| Compound | Space group | Method | ω_p [eV] |
|---|---|---|---|
| orthorhombic Y6Sc3V3Cu8Rh2 | Immm, no. 71 | ML-r2SCAN | 1.94 |